Crystal	Symmetry	System	Theory	Remark	Result
Ge channel with an a-Bi₀.₅Zr₀.₅O₁.₅N₀.₁₇ dielectric	-	-	ML-r2SCAN with hybrid band edges	a learned potential made the glass; this method failed a lab check	electron barrier 1.3 eV
interface of MgS with In₀.₂₅Al₀.₇₅As₀.₃₇₅P₀.₆₂₅ grown on GaAs(001)	-	-	ML-HSE06 with spin–orbit coupling	this method failed a lab check	hole barrier from the first layer into the second -2.0 eV
Lu₃Si₅–In₂AsP(001) interface	-	-	ML-DFT (r2SCAN)	-	interface energy 0.1 J/m²
interface of CdₓMg₁₋ₓTe (x = 0.125) with CdₓMg₁₋ₓTe (x = 0.5625) grown on CdTe(001)	-	-	ML-HSE06 with spin–orbit coupling	this method failed a lab check	electron barrier from the first layer into the second -0.4 eV
La₁₃W₂₉Zn₅₈ metallic glass	-	-	ML-DFT (r2SCAN)	a learned potential made the glass; the modulus is about 15% above a fully relaxed glass's	Young's modulus 85 GPa
silver bismuth selenide (AgBiSe₂)	R3̄m, rhombohedral	Rh interstitial defect	ML-hybrid DFT (HSE06)	further charges may be stable	transition level above valence band (+1/0) 0.6 eV
BaPdC2	Pmn21	-	ML-DFT (r2SCAN)	-	shear modulus 34 GPa
single-layer PtSe₂/MoSi₂(110) interface	-	-	ML-r2SCAN+rVV10	-	unrelaxed work of separation 1.1 J/m²
a-P₅S₃₅Sb₃₈W₂₂	-	-	ML-r2SCAN+rVV10	a learned potential made the glass	formation energy -0.2 eV/atom
amorphous As59Sr41 oxide	-	-	an ML model of a learned potential	-	density 4.1 g/cm³
HoSbTe₃	R3̄m, rhombohedral	temperature: 300	ML-DFT (r2SCAN)	-	mean lattice thermal conductivity with one isotope of each element at 300 K by the Boltzmann equation in r2SCAN 2.0 W/(m K)
RbNa2LiF4	P-1	-	ML-hybrid DFT (HSE06)	-	electronic permittivity 1.9
monoclinic InNbO₄(010) on top of tetragonal Ca₃BN₃(110)	-	-	ML-r2SCAN+rVV10	this method failed a lab check	work of separation 1.5 J/m²
a-Ge₁₁Se₂₅Te₆₄	-	-	ML-r2SCAN with HSE06's shift	a learned potential made the glass; this method failed a lab check	estimated Tauc gap 0.7 eV
Ag₃La₃Sb₄	I4̄3d, cubic	temperature: 300	ML-DFT (r2SCAN)	-	mean lattice thermal conductivity with one isotope of each element at 300 K by the Boltzmann equation in r2SCAN 1.6 W/(m K)
cubic RbBr(100) on top of tetragonal AgGaS₂(101)	-	-	ML-r2SCAN+rVV10	this method failed a lab check	work of separation 0.3 J/m²